AgCo2La4 in Cmcm; ML-r²SCAN; formation energy -0.01 eV/atom
Y3MoW2Br3O12 in P21; ML-r2SCAN+U; formation energy -2.68 eV/atom